Gd2CuS4 is characterized by a room-temperature ML-estimated electronic dielectric constant of 5.2.

Furthermore, K₂N (space group R3̄m) exhibits an ML-estimated high-frequency dielectric constant of 4.08.

I4/mmm Ba₄Ti₃Se₁₀ (RT): ML-estimated optical dielectric constant = 10